Learned estimates of DFT results for possibly hypothetical materials (not calculations):

ML-r2SCAN run on FeAg8 (I4/mmm) finished: plasma frequency = 5.55 eV
ML-r2SCAN run on ZrIr6Ga5 (Cmmm) finished: plasma frequency = 4.65 eV
ML-r2SCAN run on La4Fe5Sn6 (Pmm2) finished: plasma frequency = 1.48 eV
ML-r2SCAN+U run on MgCrCu2AgO6 (Imma) finished: plasma frequency = 0.93 eV
ML-r2SCAN, from the Fermi surface run on MgCuSn (Pm-3) finished: mean plasma frequency = 5.66 eV
ML-r2SCAN run on Ba2Pt3AgSn4 (P-4m2) finished: plasma frequency = 4.22 eV
ML-r2SCAN run on Ba2Pt4Zn3Pd (P-4m2) finished: plasma frequency = 3.26 eV
ML-r2SCAN run on FeCo2Pt3 (Cmmm) finished: plasma frequency = 5.85 eV
ML-r2SCAN run on Hf2V4Cr3W3 (Cmmm) finished: plasma frequency = 3.60 eV
ML-r2SCAN run on Y2Mg2AgAu6 (P-6m2) finished: plasma frequency = 4.85 eV
ML-r2SCAN+rVV10 run on La4GaTeSe2 (P2/m) finished: plasma frequency = 2.81 eV
ML-r2SCAN run on Cr2Pt9Zn (P4/mmm) finished: plasma frequency = 4.20 eV